Surrogate-model predictions

Crystal; Method; Remark; Work of separation [J/m²]
P4/nmm PaAs2(001) on Pm-3m YAg(100); estimated r2SCAN+rVV10; -; 2.19
ScGe (001) (Cmcm)/BeSe (100) (F-43m) interface; estimated r2SCAN+rVV10; this method failed a lab check: work of separation; 1.32
CuInSe2 (110) (I-42d)/Au2O3 (110) (Fdd2) interface; estimated r2SCAN+rVV10; -; 2.08
Fe (100) (Im-3m)/KInTe2 (100) (I4/mcm) interface; estimated r2SCAN+rVV10; this method failed a lab check: work of separation; 1.51
Ta2Se (001) (P4/nmm)/BaTe2 (112) (I4/mcm) interface; estimated r2SCAN+rVV10; this method failed a lab check: work of separation; 0.42
TiSe2 (0001) (P-3m1)/SrN2O6 (111) (Pa-3) interface; estimated r2SCAN+rVV10; this method failed a lab check: work of separation; 0.16
Ra (110) (Im-3m)/BeO2H2 (001) (P2_12_12_1) interface; estimated r2SCAN+rVV10; this method failed a lab check: work of separation; 0.49
CrB4 (001) (Pnnm)/SrSn2As2 (0001) (R-3m) interface; estimated r2SCAN+rVV10; -; 1.21
LuMg (111) (Pm-3m)/V3S (110) (I-42m) interface; estimated r2SCAN+rVV10; -; 2.53
Ni2Ge (001) (Pnma)/Cs2O (0001) (R-3m) interface; estimated r2SCAN+rVV10; this method failed a lab check: work of separation; 0.6
Fm-3m TaN(100) on Fm-3m Cs2TeBr6(100); estimated r2SCAN+rVV10; this method failed a lab check: work of separation; 0.34
Co (0001) (P6_3/mmc)/Na2O (111) (Fm-3m) interface; estimated r2SCAN+rVV10; this method failed a lab check: work of separation; 0.62